Surrogate-model predictions

formula & theory & remark & work of separation [J/m²] \\
\hline
Pnnm Pd$_2$B(101) grown on P$\bar{4}$m2 AlInP$_2$(112) [zincblende (110)] & estimated r2SCAN+rVV10 & this method failed a lab check: work of separation & 1.61 \\
Cmcm CaAg(010) grown on I$\bar{4}$2m Ag$_2$BaGeS$_4$(110) & estimated r2SCAN+rVV10 & this method failed a lab check: work of separation & 1.54 \\
P-6m2 WC(10-11) on Fm-3m ErAs(100) & estimated r2SCAN+rVV10 & - & 2.31 \\
P4/mmm CuAu(101) grown on P$\bar{3}$m1 TiSe$_2$(0001) & estimated r2SCAN+rVV10 & - & 0.89 \\
Pm$\bar{3}$m RbGeI$_3$(110) grown on Pnma Sr$_3$SiO(100) & estimated r2SCAN+rVV10 & - & 0.97 \\
Pnma Ni$_2$Si(101) grown on Fddd TiSi$_2$(111) & estimated r2SCAN+rVV10 & - & 3.51 \\
P63/mmc Ti2AlN(0001) on P312 SrGeTeO6(11-20) & estimated r2SCAN+rVV10 & this method failed a lab check: work of separation & 5.49 \\
Pm$\bar{3}$m ThTe(110) grown on P$\bar{4}$2$_1$c Pd$_4$Se(100) & estimated r2SCAN+rVV10 & - & 3.56 \\
R$\bar{3}$m CuFeO$_2$(01$\bar{1}$2) grown on Pm$\bar{3}$m PbTiO$_3$(100) & estimated r2SCAN+rVV10 & - & 0.97 \\
Pm-3n Nb3Ge(100) on Fm-3m SrO(100) & estimated r2SCAN+rVV10 & this method failed a lab check: work of separation & 1.64 \\
Pm$\bar{3}$m LaPd$_3$(100) grown on R$\bar{3}$m PdCoO$_2$(01$\bar{1}$2) & estimated r2SCAN+rVV10 & - & 2.65 \\
I4/mmm NbPd$_3$(101) grown on P3$_2$21 SiO$_2$(10$\bar{1}$0) & estimated r2SCAN+rVV10 & this method failed a lab check: work of separation & 3.22 \\
P4/nmm InBi(001) on I4/mmm Na2HgO2(001) & estimated r2SCAN+rVV10 & this method failed a lab check: work of separation & 0.33 \\
Fm$\bar{3}$m Cu(111) grown on Pa$\bar{3}$ RuTe$_2$(100) & estimated r2SCAN+rVV10 & this method failed a lab check: work of separation & 1.61 \\
Fm$\bar{3}$m TiN(100) grown on P$\bar{3}$m1 Ge$_2$Sb$_2$Te$_5$(0001) & estimated r2SCAN+rVV10 & this method failed a lab check: work of separation & 0.61 \\
I4/mcm Cr5B3(001) on Pm-3n Mo3Si(100) & estimated r2SCAN+rVV10 & - & 5.42 \\
C2/m Nb$_6$C$_5$(11$\bar{1}$) grown on Pm$\bar{3}$m LuMg(111) & estimated r2SCAN+rVV10 & - & 3.64 \\
Pm$\bar{3}$m BaMoO$_3$(110) grown on Pnma LaLuO$_3$(100) & estimated r2SCAN+rVV10 & this method failed a lab check: work of separation & 2.73 \\
Fd$\bar{3}$m MgCu$_2$(111) grown on F$\bar{4}$3m AlSb(111)B & estimated r2SCAN+rVV10 & this method failed a lab check: work of separation & 1.9 \\
P63/mmc Tc(10-11) on P21/c MoO2(10-1) & estimated r2SCAN+rVV10 & - & 3.31 \\
Fd$\bar{3}$m ScNi$_2$(110) grown on Fm$\bar{3}$m Co$_2$MnGe(110) & estimated r2SCAN+rVV10 & - & 4.08 \\
Fm$\bar{3}$m Ca(111) grown on P$\bar{6}$2m Pd$_2$Si(0001) & estimated r2SCAN+rVV10 & - & 2.95 \\
Fm$\bar{3}$m K$_2$PdCl$_6$(111) grown on P$\bar{3}$m1 Ac$_2$O$_3$(0001) & estimated r2SCAN+rVV10 & - & 1.86 \\
Im$\bar{3}$m Nb(110) grown on Pm$\bar{3}$m VIr$_3$(110) & estimated r2SCAN+rVV10 & - & 6.01 \\